{"compound": "CaRaKAs₂P", "space_group": "P1̄, #2", "method": "ML-r2SCAN+rVV10", "G-modulus [GPa]": 19}
{"compound": "SnSrS", "space_group": "F4̄3m, #216", "method": "ML-r2SCAN+rVV10", "remark": "without LO-TO splitting", "top zone-centre optical mode [cm^-1]": 222}
{"compound": "Fm3̄m RbCl(110)/P3₁21 GaPO₄(101̄0) interface", "method": "ML-r2SCAN+rVV10 with HSE06 band edges", "valence-band edge of RbCl above that of GaPO₄ [eV]": 2.5}
{"compound": "amorphous zirconium-copper-boron (51 at.% Zr, 9 at.% Cu and 40 at.% B)", "method": "ML-r²SCAN", "remark": "a learned potential made the glass", "formation energy E_f [eV atom⁻¹]": -0.3}
{"compound": "wolframite-type NbInO₄", "system": "vanadium at the Nb position", "method": "ML-HSE", "remark": "further charges may be stable", "acceptor ionization energy (0/−1) [eV]": 3.1}
{"compound": "Al0.8125Ga0.1875As0.25Sb0.75/In0.125Al0.875As0.375Sb0.625 on GaSb(110)", "method": "ML-HSE06 + spin-orbit coupling", "remark": "this method failed a lab check", "conduction-band edge of In₀.₁₂₅Al₀.₈₇₅As₀.₃₇₅Sb₀.₆₂₅ above that of Al₀.₈₁₂₅Ga₀.₁₈₇₅As₀.₂₅Sb₀.₇₅ [eV]": 0.0}
{"compound": "Ta₂CuO₆", "space_group": "Pbcn, #60", "system": "(100) face, from the bulk band edges", "method": "ML-r²SCAN", "valence band maximum below the vacuum level [eV]": 6.8}
{"compound": "interface of InP with Al₀.₈₇₅Ga₀.₁₂₅As₀.₃₁₂₅Sb₀.₆₈₇₅, (001) orientation, at the in-plane lattice constant of In₀.₅₆₂₅Al₀.₄₃₇₅As", "method": "ML-HSE06 + spin-orbit coupling", "remark": "this method failed a lab check", "valence-band edge of InP above that of Al₀.₈₇₅Ga₀.₁₂₅As₀.₃₁₂₅Sb₀.₆₈₇₅ [eV]": -0.7}
{"compound": "amorphous Zr₁₈.₁Al₁₁.₆Y₅Si₃.₉O₄₆.₇N₁₄.₇", "method": "ML-r²SCAN", "remark": "a learned potential made the glass", "DC dielectric constant": 18}
{"compound": "amorphous Zr₂Si₅Se₃", "method": "ML-r2SCAN+rVV10", "remark": "a learned potential made the glass", "formation energy E_f [eV atom⁻¹]": -0.4}
{"compound": "amorphous Ga₁₄.₂Ta₁₁.₅Hf₈.₁O₆₆.₂", "method": "ML-r²SCAN", "remark": "a learned potential made the glass", "DC dielectric constant": 15}
{"compound": "Cu₃TbTe₃", "space_group": "R3̄, #148", "method": "ML-r2SCAN and r2SCAN+rVV10", "ε_s": 18}